Formula, Space group, Theory, Fermi-level density of states [per eV per atom]
Mg7Ga, "Cmmm, #65", ML-DFT-r2SCAN, 0.378
Sc2ZrAg6, "C2/m, #12", ML-DFT-r2SCAN, 0.443